A fitted model's guesses for possibly hypothetical materials.

Q: What does ML-r2SCAN give for SbSi3Ti2 (C2221)?
A: The energy of formation is -0.44 eV per atom.

Task: estimate the ML-r2SCAN+rVV10 with HSE06 band edges result for an Ir(111) contact to single-layer α-In2Se3 (tetrahedral In down) (remark: this method failed a lab check).
Answer: electron barrier 0.58 eV